Estimated by a model fitted to DFT

monoclinic HfO2 [P21/c], titanium atom occupying a hafnium site paired with interstitial chromium; ML-predicted HSE06 (remark: shallow levels aren't counted); transition level below conduction band (+2/+1): 2.85 eV
Sc2O3 [Ia-3], migration of interstitial S, bixbyite, charge +2; surrogate r2SCAN; rate-limiting migration barrier: 1.66 eV
wurtzite ZnO, Cu_Zn-Ti_Zn pair; surrogate HSE06 (remark: shallow levels aren't counted); transition level above valence band (+2/+1): 1.84 eV
zinc-blende GaAs, C on As moving with a neighbouring V_As in the 0 charge state; estimated r2SCAN; migration barrier: 2.45 eV
diamond, Pd in interstitial configuration in charge state +1; ML-predicted r2SCAN; long-range migration barrier: 2.15 eV
bulk 2H-MoS2, one Ag atom in place of a host Mo atom next to one Nb atom in place of a host Mo atom; surrogate HSE06 (remark: shallow levels aren't counted); location of ε(-1/-2) above the valence band edge: 0.83 eV
alpha-Al2O3 [R-3c], La at an Al site paired with Sc on the Al site; surrogate HSE06; association energy for La_Al(0) + Sc_Al(0) → La_Al–Sc_Al(0): 0.22 eV
cubic CdTe, interstitial Be with one Be atom in an interstitial position as its nearest neighbour; ML-predicted HSE06; binding energy (positive if they attract) (Be_i(0) + Be_i(+2) → Be_i–Be_i(+2)): 0.7 eV